# Values estimated by a neural network for possibly hypothetical materials

## film of largely disordered Al$_3$Pb on a-ZrO$_2$, interfacial oxygen 4.5 nm⁻²
ML-DFT (r2SCAN) results
remark: a learned potential made the glass; this method failed a lab check
effective work function of the metal on the dielectric: 3.6 eV

## amorphous Ta2O5–ZrO2–SiO2–TiO2 (28.2 mol% Ta2O5, 29.5 mol% ZrO2, 24.4 mol% SiO2, 17.9 mol% TiO2)
ML-DFT (r2SCAN) results
remark: a learned potential made the glass
static dielectric constant: 16

## MgCdTe2 (space group Cmmm), (010) surface
ML-r²SCAN+rVV10 results
surface energy γ: 0.3 J/m²

## (102)-oriented tetragonal DyAgSb$_2$ surface (space group P4/nmm, #129)
ML-RPBE results
ΔE_CH$_3$* (RPBE): 0.7 eV